Estimated by a model fitted to DFT

{"compound": "3C-SiC", "system": "substitutional Au on the C sublattice diffusing with a C vacancy in charge state +1", "method": "ML-r2SCAN", "kinetic barrier to long-range diffusion [eV]": 4.74}
{"compound": "α-quartz SiO2", "system": "N occupying one O site as a nearest neighbour of one Nb atom in place of a host Si atom", "method": "estimated HSE06", "binding energy of the complex formed via N_O(-1) + Nb_Si(0) → N_O–Nb_Si(-1) [eV]": 0.41}
{"compound": "monoclinic HfO2", "system": "Sc_Hf-Cr_i pair", "method": "estimated HSE06", "fixed-charge binding energy for Sc_Hf(-1) + Cr_i(0) → Sc_Hf–Cr_i(-1) [eV]": 0.25}
{"compound": "anatase TiO2", "space_group": "I41/amd", "system": "Fe_Ti substitution next to P in place of one Ti atom", "method": "ML-HSE06", "charge-neutral pair binding energy [eV]": 2.47}
{"compound": "HfSiO4", "space_group": "I41/amd", "system": "diffusing Fe interstitials in charge state +1, zircon-type", "method": "surrogate r2SCAN", "long-range migration barrier [eV]": 0.45}
{"compound": "rhombohedral LaAlO3", "system": "Mg-on-Al substitution paired with Re at a site normally held by La at nearest-neighbour distance", "method": "surrogate HSE06", "remark": "shallow levels aren't counted", "location of ε(+1/0) above the valence band edge [eV]": 2.66}
{"compound": "Y3Al5O12", "space_group": "Ia-3d", "system": "W_i in the +1 charge state, garnet", "method": "estimated r2SCAN", "rate-limiting migration barrier [eV]": 1.2}
{"compound": "diamond cubic Si", "system": "nearest-neighbour configuration of an interstitial Ni atom and the Au-on-Si substitution", "method": "surrogate HSE06", "binding energy of the 0 complex [eV]": 0.64}
{"compound": "zinc-blende AlAs", "system": "magnesium replacing an aluminum atom paired with a Te_As substitution", "method": "surrogate HSE06", "association energy for Mg_Al(-1) + Te_As(+1) → Mg_Al–Te_As(0) [eV]": 0.61}
{"compound": "In2O3", "space_group": "Ia-3", "system": "interstitial Ni diffusion, bixbyite, charge +3", "method": "estimated HSE06", "long-range migration barrier [eV]": 1.08}
{"compound": "HfZrO4", "space_group": "Pc", "system": "Cd_Zr-Si_Hf pair, an ordered alloy", "method": "surrogate HSE06", "binding energy (positive if they attract) (Cd_Zr(0) + Si_Hf(+1) → Cd_Zr–Si_Hf(+1)) [eV]": 0.86}
{"compound": "hexagonal BN", "system": "nearest-neighbor pair of indium on the boron site and substitutional calcium on the boron sublattice", "method": "ML-HSE06", "binding energy (positive if they attract) (Ca_B(+1) + In_B(0) → Ca_B–In_B(+1)) [eV]": 1.31}
{"compound": "CoSi2", "space_group": "Fm-3m", "system": "O migration by the vacancy mechanism, fluorite-type, on Si's site, paired with a vacancy of Si", "method": "estimated r2SCAN", "energy barrier for diffusion (excluding formation) [eV]": 1.93}
{"compound": "wurtzite ZnO", "system": "Ga_Zn-Cu_i complex", "method": "surrogate HSE06", "neutral complex dissociation energy [eV]": -0.53}
{"compound": "BeO", "space_group": "P63mc", "system": "Sc substituting Be and migrating via a Be vacancy with charge -1, wurtzite", "method": "ML-r2SCAN", "migration barrier [eV]": 2.28}
{"compound": "TaC", "space_group": "Fm-3m", "system": "vacancy-mediated Si diffusion, rock-salt, on C's site, paired with a vacancy of C", "method": "estimated r2SCAN", "hopping barrier for long-range diffusion [eV]": 4.37}
{"compound": "tetragonal stannous oxide", "space_group": "P4/nmm, tetragonal", "system": "interstitial vanadium diffusion, net charge +5", "method": "surrogate r2SCAN meta-GGA", "migration barrier [eV]": 1.14}
{"compound": "wurtzite GaN", "system": "Ta_Ga substitutional defect in the first coordination shell of Al at a site normally held by Ga", "method": "surrogate HSE06", "binding energy (attraction positive) for Al_Ga(0) + Ta_Ga(+1) → Al_Ga–Ta_Ga(+1) [eV]": 0.03}
{"compound": "β-Si3N4", "space_group": "P63/m", "system": "Sn atom occupying a Si site next to a Zr_Si substitution", "method": "ML-HSE06", "complex binding energy, Sn_Si(0) + Zr_Si(0) → Sn_Si–Zr_Si(0) [eV]": -0.09}
{"compound": "zinc-blende BAs", "system": "complex of As in place of one B atom and interstitial Cu", "method": "ML-HSE06", "charge-neutral pair binding energy [eV]": 0.9}
{"compound": "crystalline InGaZnO4, with Ga and Zn ordered in rows", "system": "single F interstitial adjacent to As occupying one O site", "method": "surrogate HSE06", "remark": "shallow levels aren't counted", "energy of the -1/-2 transition above the valence band top [eV]": 2.74}
{"compound": "InGaAs2", "system": "interstitially diffusing Hf in the +4 charge state, ordered zinc-blende", "method": "ML-predicted HSE06", "migration barrier [eV]": 1.64}
{"compound": "α-Ge", "system": "Zn_Ge-H_i complex", "method": "ML-predicted HSE06", "defect-pair binding energy for Zn_Ge(-2) + H_i(+1) → Zn_Ge–H_i(-1) [eV]": 1.1}
{"compound": "bulk 2H-MoS2", "system": "substitutional N on the S site adjacent to substitutional Hf on the Mo site", "method": "surrogate HSE06", "remark": "shallow levels aren't counted", "energy of the -2/-3 transition below the conduction band bottom [eV]": 0.12}